| Crystal | Symmetry | Case | Method | Remark | Result |
|---|---|---|---|---|---|
| MnPd14Sb | P4/mmm | (110) surface | ML-DFT (r2SCAN) | - | work function φ 4.8 eV |
| Ir3Se26 | C2/m | (001) surface | ML-r2SCAN+rVV10 | - | surface energy per unit area 0.2 J/m2 |
| interface between Os3Ta and a-SiO2 | - | - | ML-DFT (r2SCAN) | a learned potential made the glass | work of separation W_sep without relaxation 1.4 J/m2 |
| a-W0.51B0.25N0.19Si0.05 (ρ = 2.937 g/cm³) | - | - | ML-r2SCAN+rVV10 | a learned potential made the glass | formation energy per atom (E_form) 0.2 eV atom⁻¹ |
| Pbcn W2C(010) on P4/nbm BaAl2Te4(100) | - | - | ML-r2SCAN+rVV10 | this method failed a lab check | ideal work of separation 1.6 J/m2 |
| a-Ti0.6Cd0.4O1.6 on GaN | - | - | ML-r2SCAN with hybrid band edges | a learned potential made the glass; this method failed a lab check | conduction-edge offset (insulator minus the semiconductor) 0.8 eV |
| In0.375Al0.125Ga0.5P–Ga0.8125In0.1875P heterointerface on GaAs0.375P0.625(001) | - | - | ML-HSE06 with spin–orbit coupling | this method failed a lab check | conduction-band edge of the second layer above that of the first layer 0.1 eV |
| (10-14)-oriented Gd2Ti2Tl2SiSnO12 surface | #166 | - | ML-DFT (r2SCAN) | - | valence band maximum below the vacuum level 5.6 eV |
| amorphous Ga53Si25Hf22 oxynitride with 59% N | - | - | ML-DFT (r2SCAN) | a learned potential made the glass | dielectric constant κ (static) 14 |
| Cd2ZnI6 | #8 | - | ML-DFT (r2SCAN) | - | clamped-ion permittivity ε_∞ computed with the r2SCAN functional 4.2 |
| bilayer Na3TeO3(OH) | - | - | ML-r2SCAN+rVV10 | this method failed a lab check | W_sep 0.33 J/m2 |
| Mg2GaAgF8 | #14 | T = 300 K | ML-DFT (r2SCAN) | - | lattice thermal conductivity without isotope scattering 2.3 W/mK |
| Sr3InAs3 | Pnma | - | ML-r2SCAN+rVV10 | - | effective mass of electrons 0.3 mₑ |
| Ta2Si on diamond(110) | - | - | ML-r2SCAN with HSE06 band edges | this method failed a lab check | E_c − E_F at the interface 4.4 eV |
| amorphous Si0.9Sn0.1O2 on Ge | - | - | ML-r2SCAN with hybrid band edges | a learned potential made the glass; this method failed a lab check | conduction-edge offset (insulator minus the semiconductor) 3.3 eV |
| CePuSeO6 | #10 | - | ML-DFT (r2SCAN) | - | estimated energy gap 0.5 eV |
| amorphous Si15Ga28Se57 | - | - | ML-hybrid DFT (HSE06) | a learned potential made the glass | estimated band gap excluding tail states 2.6 eV |
| MgY4N4 | #87 | - | ML-DFT (r2SCAN) | - | bulk modulus B 125 GPa |
| Li2B2O4(OH)4·6H2O | #2 | - | ML-r2SCAN+rVV10 | - | bulk modulus B 32 GPa |
| interface between RuV and a-Al2O3 | - | - | ML-DFT (r2SCAN) | a learned potential made the glass; this method failed a lab check | eWF 4.1 eV |
| monolayer HfSe2 on Ir(111) | - | - | ML-r2SCAN+rVV10 | - | ideal work of separation (unrelaxed) 1.1 J/m2 |
| (001)-oriented GeSnTe3 surface | #5 | - | ML-DFT (r2SCAN) | - | surface energy per unit area 0.1 J/m2 |
| cubic LaSb(100) on hexagonal NiAs(10-11) | - | - | ML-r2SCAN+rVV10 | this method failed a lab check | ideal work of separation 1.7 J/m2 |
| diphosphorus triselenide (P2Se3) | #12 | (20-1) surface plane, from the bulk band edges | ML-r2SCAN+rVV10 | - | valence band maximum below the vacuum level 5.1 eV |
| (011)-oriented Na2ZrGe2O7 surface | #2 | - | ML-r2SCAN+rVV10 | - | valence band maximum below the vacuum level 6.1 eV |
| Na3CrBr6 | #163 | T = 300 K | ML-r2SCAN+U | - | lattice thermal conductivity without isotope scattering 0.6 W/mK |
| K3HgO(PO4) | #8 | - | ML-DFT (r2SCAN) | without LO-TO splitting | highest phonon wavenumber at q = 0 (without LO–TO splitting) 1071 cm-1 |
| Cs2Zn4V4O15 | #164 | - | ML-r2SCAN and HSE06 | - | low-frequency dielectric constant 8 |
| Ag2Zr3OF12 | #166 | - | ML-DFT (r2SCAN) | - | effective hole mass 29 mₑ |
| Na2TcI6 | #148 | - | ML-r2SCAN+rVV10 | - | effective hole mass 1.7 mₑ |
| (100)-oriented Y2TiO5 surface | #62 | - | ML-r2SCAN+rVV10 | - | surface energy per unit area 1.3 J/m2 |
| amorphous La95Sr5 oxide | - | - | ML-r2SCAN+rVV10 | a learned potential made the glass | formation energy per atom (E_form) -3.6 eV atom⁻¹ |